Surrogate-model predictions

{"formula": "bulk hexagonal BN", "case": "Cd_int in the +2 charge state", "xc": "ML-predicted r2SCAN", "migration barrier [eV]": 0.32}
{"formula": "wurtzite GaN", "case": "nearest-neighbour configuration of interstitial Ga and an interstitial Ga atom", "xc": "ML-HSE06", "remark": "shallow levels aren't counted", "energy of the +2/+1 transition above the valence band top [eV]": 2.78}
{"formula": "SiC", "case": "+1 state of the W_C–V_C complex, 3C", "xc": "ML-HSE06", "migration enthalpy [eV]": 5.24}
{"formula": "cubic diamond (C)", "case": "interstitial Fe next to interstitial Mn", "xc": "ML-HSE06", "association energy for Fe_i(0) + Mn_i(0) → Fe_i–Mn_i(0) [eV]": 2.57}
{"formula": "ZrO2", "sg": "P42/nmc", "case": "C interstitial [+4], tetragonal", "xc": "estimated r2SCAN", "migration enthalpy [eV]": 1.45}
{"formula": "α-Al2O3", "case": "Mg_Al-P_Al complex", "xc": "ML-estimated HSE06", "fixed-charge binding energy for Mg_Al(0) + P_Al(+2) → Mg_Al–P_Al(+2) [eV]": 0.43}
{"formula": "rock-salt TiN", "case": "Au(N) diffusing via V(N)", "xc": "ML-predicted r2SCAN", "migration energy [eV]": 3.72}
{"formula": "InGaZnO4", "sg": "P2/m", "case": "extra Ga atom between lattice sites next to a vacant O site, an ordered alloy", "xc": "surrogate HSE06", "remark": "shallow levels aren't counted", "charge transition level (+5/+3) below the conduction band minimum [eV]": 1.86}
{"formula": "rutile (TiO2)", "case": "Al_Ti substitution next to S replacing an O atom", "xc": "estimated HSE06", "remark": "shallow levels aren't counted", "+3/+1 thermodynamic level below the CBM [eV]": 1.9}
{"formula": "bulk 2H-WS2", "case": "nearest-neighbour pair of Hf occupying one W site and interstitial C", "xc": "ML-estimated HSE06", "remark": "shallow levels aren't counted", "0/-1 transition level relative to the CBM (downward) [eV]": 0.24}
{"formula": "α-quartz SiO2", "case": "nearest-neighbour configuration of the C interstitial and Li at a site normally held by Si", "xc": "estimated HSE06", "binding energy with the Fermi level at the conduction band's bottom [eV]": -2.59}
{"formula": "monoclinic HfO2", "case": "extra, interstitial copper atom paired with an extra, interstitial lithium atom", "xc": "surrogate HSE06", "remark": "shallow levels aren't counted", "+4/+3 level, VBM-referenced [eV]": 0.46}